{"compound": "Ga10Ge4Te86 glass (at.%)", "method": "ML-HSE06", "remark": "a learned potential made the glass", "estimated electronic gap not counting tail states [eV]": 1.18}
{"compound": "double perovskite Sr2CaUO6", "system": "(010) facet", "method": "ML-r2SCAN+rVV10", "valence band maximum below the vacuum level [eV]": 5.45}
{"compound": "Si0.77Ta0.23O1.87N0.16 glass", "method": "ML-r2SCAN", "remark": "a learned potential made the glass", "estimated band gap including tail states [eV]": 3.08}
{"compound": "ordered Na0.2Rb0.8Br", "space_group": "I4/m, tetragonal", "method": "ML-r2SCAN+rVV10", "hole effective mass mp* [m0]": 3.7}
{"compound": "CuZn(110) on La2SiO5(100) (X1 oxyorthosilicate structure)", "method": "ML-r2SCAN+rVV10 with HSE06 band edges", "electron injection barrier [eV]": 2.75}
{"compound": "amorphous Mg0.5Y0.5O1.07N0.12 on 4H-SiC", "method": "ML-r2SCAN with hybrid band edges", "remark": "a learned potential made the glass; this method failed a lab check", "conduction band offset (Mg0.5Y0.5O1.07N0.12 relative to 4H-SiC) [eV]": -0.13}
{"compound": "La2PtSb2", "space_group": "I-42d, tetragonal", "system": "(101) facet", "method": "ML-r2SCAN", "WF [eV]": 3.52}
{"compound": "LaGa28Al3O48", "space_group": "P1, triclinic", "method": "ML-r2SCAN", "ion-clamped dielectric constant": 3.81}
{"compound": "Ta5GeFe2", "space_group": "I4/mcm, tetragonal", "system": "(101) facet", "method": "ML-r2SCAN", "WF [eV]": 4.12}
{"compound": "2L-TiCdTeS6", "method": "ML-r2SCAN+rVV10", "remark": "this method failed a lab check", "W_sep [J/m²]": 0.302}
{"compound": "ScPt3 on InAs(001)", "method": "ML-r2SCAN with HSE06 band edges", "remark": "this method failed a lab check", "electron injection barrier [eV]": -0.38}
{"compound": "AlGaOF4", "space_group": "P1, triclinic", "method": "ML-HSE06", "estimated electronic band gap [eV]": 6.40}
{"compound": "NaTaO3–LaAlO3 heterointerface, coherently strained to (001)-oriented NaTa0.75Nb0.25O3", "method": "an ML model of a dielectric-dependent hybrid+SOC", "remark": "this method failed a lab check", "valence band discontinuity ΔEv (positive if higher in NaTaO3) [eV]": -0.34}
{"compound": "Tl2NiGeO5", "space_group": "P-1", "system": "at 300 K", "method": "ML-r2SCAN+U", "phonon thermal conductivity of the isotopically pure crystal [W/(m K)]": 1.21}
{"compound": "NaCaCrCl6", "space_group": "P-31c", "method": "ML-r2SCAN+U+rVV10", "CBM effective mass [m0]": 15.9}
{"compound": "Rb2ZnSbH", "space_group": "P21/m, monoclinic", "method": "ML-r2SCAN+rVV10", "formation enthalpy [eV per atom]": -0.43}